Estimates from a network trained on simulations for materials that may not exist:

When K₂Cu₂TeO₆ [P1̄] is calculated with ML-r2SCAN, the effective hole mass is 13.1 m0.